Estimates, from a fitted model

Columns: ML-estimated coefficient of thermal conductivity [W/(m K)]; ML-estimated hardness [GPa]; ML-estimated rigidity modulus [gigapascals]; ML-estimated melting point T_m [K]
Ca2.88Fe0.0765Co0.0135Mn0.03Al2Si3O12 | 6.8 15 107 1924
BaAl2F8 | 2.35 3.1 32.7 984
Cu3NbS3.02Se0.98 | 2.98 3.5 26.6 1371
Cr0.9V0.1OCl | 6.3 5.2 26.2 1360
VNb2O7 | 2.25 7.2 49.4 1641
GdSe2H | 1.97 2.1 18.5 1123
Fe3Si2Se6 | 2.68 2.8 21.1 1177
Dy2Se2O7 | 2.66 4.1 38.8 1418
CsIn9SnCd3S15 | 0.96 2.3 19.0 1126
GeTe2MoRh2O12 | 2.05 6.4 39.1 1112
AlTi2 | 13.2 5.6 59 1787
ZrPdSi | 8.1 7.9 94 2115
trigonal Mn3Si0.6Ge1.4Te6 (P-31c) | 1.19 1.7 15.6 972
magnesium germanium diphosphide (MgGeP2) | 21.5 8 32.9 1318
NbCu3Se0.35S3.65 (P-43m) | 3.14 3.5 26.1 1379
Ba3In6Si3MoSe20 | 0.53 2.8 16.5 1209
scandium digermanate (Sc2Ge2O7) | 7.2 10 66 1873
Zr1.12Ir0.686H0.294Sb0.9 | 6.4 6.8 67 1845
Zn0.95Be0.05Te | 6.9 1.4 24.4 1445
Zr3Pd3As4 | 3.14 5.9 55 1731
GdPSe2O | 1.62 2.8 23.0 1203
Ni0.85Sc2Se3.95S0.05 | 1.73 3.3 31.4 1482
BeVSb | 17.6 5.9 55 1525
Pt0.51Ag0.49 | 126 2.1 62 1556
Co5AsAl2 | 11.3 7.6 76 1442
GeSe3 | 1.73 0.77 10.4 664
cubic Mg2Ge0.7Si0.3 (Fm-3m) | 3.79 5.3 47.3 1350
Mg0.25Zn0.75SiAs2 | 6.5 7.9 38.9 1294
Cs4CoPt2Br14 | 0.53 0.9 6.6 771
CrSnTe3 | 1.20 1.8 16.6 1003
Ho3Nd13O24 | 3.00 7.2 57 2473
Re3As4 | 9.9 9 98 1756